Predictions of a model fitted to DFT for materials that may not exist (not calculations).

[ML-r2SCAN] (1 0 1) CaTiO3 surface (space group I4/mcm), from the bulk band edges: ionisation energy = 6.8 eV